Surrogate-model predictions

Crystal & Method & Remark & Result \\
\hline
cubic V3Sn(100)/hexagonal Tb(10-11) & estimated r2SCAN+rVV10 & - & work of interfacial separation 2.94 J/m2 \\
CoSi(001)/Ce(001) interface & estimated r2SCAN+rVV10 & this method has passed no lab check, and failed one on pairs that react & work of separation (WoS) 3.48 J/m2 \\